* Ta3Te6WS (C2/m, no. 12): ML-r²SCAN+rVV10 estimated fundamental gap including spin–orbit effects 0.00 eV
* TaCrO4 (Pbcn, no. 60): ML-HSE estimated fundamental gap including spin–orbit effects 3.81 eV
* NaHgBrCl2 (P2_1/m, no. 11): ML-r²SCAN+rVV10 estimated fundamental gap including spin–orbit effects 2.73 eV
* Ba5Ge2As6 (Pbam): ML-HSE estimated fundamental gap including spin–orbit effects 0.22 eV